Machine-learning estimates for known or invented materials (not first-principles results):

an ML model of a dielectric-dependent hybrid + spin-orbit coupling run on PbHfₓSn₁₋ₓO₃ (x = 0.25)/KNbO₃ (substrate: BaSn₀.₅Ge₀.₅O₃(001)) (remark: this method failed a lab check) finished: valence band offset ΔEv (positive if lower in the second layer) = 0.50 eV
an ML model of a dielectric-dependent hybrid + spin-orbit coupling run on Ba₀.₅Sr₀.₅Zr₀.₂₅Sn₀.₇₅O₃/CaTiO₃ (substrate: CaHf₀.₂₅Sn₀.₇₅O₃(001)) (remark: this method failed a lab check) finished: valence band offset ΔEv (positive if lower in the second layer) = -0.73 eV
an ML model of a dielectric-dependent hybrid + spin-orbit coupling run on BiGaO3/NaTaO3 on SrTiO3(001) (remark: this method failed a lab check) finished: valence band offset ΔEv (positive if lower in the second layer) = 1.16 eV
an ML model of a dielectric-dependent hybrid + spin-orbit coupling run on β-AlIn0.25Ga0.75O3/β-Al1.25In0.25Ga0.5O3 on β-Ga2O3(010) (remark: this method failed a lab check) finished: valence band offset ΔEv (positive if lower in the second layer) = 0.06 eV
an ML model of a dielectric-dependent hybrid + spin-orbit coupling run on BiSc0.25Al0.75O3/LaSc0.25Al0.75O3 heterojunction, strained to NaTa0.75Nb0.25O3 (001) (remark: this method failed a lab check) finished: valence band offset ΔEv (positive if lower in the second layer) = 0.84 eV
an ML model of a dielectric-dependent hybrid + spin-orbit coupling run on β-AlInₓGa₁₋ₓO₃ (x = 0.5)/β-(AlₓGa₁₋ₓ)₂O₃ (x = 0.375) (substrate: β-Al₀.₇₅Ga₁.₂₅O₃(001)) (remark: this method failed a lab check) finished: valence band offset ΔEv (positive if lower in the second layer) = 0.20 eV
an ML model of a dielectric-dependent hybrid + spin-orbit coupling run on KTa0.75Sb0.25O3/NaNbO3 on LaScO3(001) (remark: this method failed a lab check) finished: valence band offset ΔEv (positive if lower in the second layer) = -0.37 eV
an ML model of a dielectric-dependent hybrid + spin-orbit coupling run on β-Al0.75Ga1.25O3/β-Al0.75In0.25GaO3 on β-Al0.25In0.25Ga1.5O3(010) (remark: this method failed a lab check) finished: valence band offset ΔEv (positive if lower in the second layer) = 0.02 eV
an ML model of a dielectric-dependent hybrid + spin-orbit coupling run on BaSnₓTi₁₋ₓO₃ (x = 0.75)/SrₓPb₁₋ₓHfO₃ (x = 0.5) (substrate: NdScO₃(001)) (remark: this method failed a lab check) finished: valence band offset ΔEv (positive if lower in the second layer) = -1.24 eV
an ML model of a dielectric-dependent hybrid + spin-orbit coupling run on β-Al₀.₂₅In₀.₅Ga₁.₂₅O₃/β-(AlₓGa₁₋ₓ)₂O₃ (x = 0.125) (substrate: β-Al₀.₅Ga₁.₅O₃(−201)) (remark: this method failed a lab check) finished: valence band offset ΔEv (positive if lower in the second layer) = 0.43 eV
an ML model of a dielectric-dependent hybrid + spin-orbit coupling run on β-Al₀.₂₅In₀.₅Ga₁.₂₅O₃/β-Al₁.₂₅In₀.₂₅Ga₀.₅O₃ (substrate: β-Al₀.₂₅Ga₁.₇₅O₃(001)) (remark: this method failed a lab check) finished: valence band offset ΔEv (positive if lower in the second layer) = 0.43 eV
an ML model of a dielectric-dependent hybrid + spin-orbit coupling run on BaₓSr₁₋ₓHfO₃ (x = 0.5)/SrₓPb₁₋ₓTiO₃ (x = 0.5) (substrate: LaScO₃(001)) (remark: this method failed a lab check) finished: valence band offset ΔEv (positive if lower in the second layer) = -1.38 eV
an ML model of a dielectric-dependent hybrid + spin-orbit coupling run on Ba₀.₅Pb₀.₅Sn₀.₇₅Ti₀.₂₅O₃/SrSnO₃ (substrate: KNbO₃(001)) (remark: this method failed a lab check) finished: valence band offset ΔEv (positive if lower in the second layer) = 1.00 eV
an ML model of a dielectric-dependent hybrid + spin-orbit coupling run on β-(InₓGa₁₋ₓ)₂O₃ (x = 0.125)/β-AlInₓGa₁₋ₓO₃ (x = 0.25) (substrate: β-Al₁.₅In₀.₅O₃(001)) (remark: this method failed a lab check) finished: valence band offset ΔEv (positive if lower in the second layer) = 0.14 eV
an ML model of a dielectric-dependent hybrid + spin-orbit coupling run on SrₓPb₁₋ₓHfO₃ (x = 0.5)/LaAlₓSc₁₋ₓO₃ (x = 0.25) (substrate: LaInO₃(001)) (remark: this method failed a lab check) finished: valence band offset ΔEv (positive if lower in the second layer) = 0.64 eV
an ML model of a dielectric-dependent hybrid + spin-orbit coupling run on SrZrO₃/PbTiO₃ (substrate: SrZrO₃(001)) (remark: this method failed a lab check) finished: valence band offset ΔEv (positive if lower in the second layer) = -1.55 eV